Estimates, from a fitted model

For each compound: ML-estimated band-gap energy [eV]; ML-estimated formation enthalpy [eV/at.]; ML-estimated thermal conductivity [W/(m K)]
Ga1.85In0.15O3: 4.71 -2.22 8.0
Hf2O15Rb2Zr5: 5.02 -3.62 2.32
Mg2Sn0.9Ge0.1SiP4: 2.03 -0.47 8.7
Ag0.02Cu1.98InAlSe4: 1.65 -0.65 2.29
ZnSc2Se0.08S3.92: 2.05 -1.83 3.24
RbLaZrO4: 5.15 -3.39 2.08
PrGaTe3: 0.61 -1.09 0.79
RbTbSe4: 1.69 -1.33 1.06
AgBi0.37Ga0.63S2: 1.68 -0.47 0.359
CsK6Mn4BrCl14: 4.77 -1.98 0.96
SrSbNO2: 2.54 -1.69 2.48
La(CuTe)3: 0.53 -0.71 1.01
Cs0.41K0.59Ag2TeS6: 2.04 -0.33 0.456
PrBiO3: 2.70 -2.48 1.27
AsSe2: 1.66 -0.11 1.68
EuYKS0.15Se2.85: 2.03 -2.10 1.69
CsAu2Cl3: 3.52 -0.90 0.372
Zn0.51Co0.49O: 2.76 -1.54 6.6
Mg3O2S: 5.79 -2.65 10.9
Y2Se2Te: 1.87 -1.97 2.29
Ba0.7Sr0.3Si2: 1.25 -0.46 9.8
Rb6Zn3GeI10Cl6: 2.47 -1.35 0.396
Mg(VS3)2: 0.91 -1.00 3.75
K2TlAgF6 (Fm-3m): 3.29 -2.21 1.15